Predictions of a model fitted to DFT for possibly hypothetical materials (not calculations).

Crystal, Space group, System, Method, Remark, Result
"InP/Al0.875Ga0.125As0.3125Sb0.6875 interface, pseudomorphic on In0.375Ga0.625As(001)", -, -, ML-HSE06+SOC, this method failed a lab check, hole barrier from the first layer into the second -0.75 eV
(010) BiV3O9 surface, P21/m, from the bulk band edges, ML-HSE, -, ionization potential 8.64 eV
"a-Ti–Ge–Ta–O (12.4 at.% Ti, 10.5 at.% Ge, 8.9 at.% Ta and 68.2 at.% O)", -, -, ML-r2SCAN with HSE06's shift, a learned potential made the glass; this method failed a lab check, predicted Tauc gap 4.43 eV
amorphous Ge27Mg29S31Nb13, -, -, ML-r2SCAN+rVV10, a learned potential made the glass, Young's modulus 69 GPa